Calculated results with some random noise added

The +2 state of Pt atom at an interstitial site in Y2O3 (Ia-3) (bixbyite) was studied in approximate HSE06, where its activation energy for migration (in all three dimensions) equals 2.16 eV.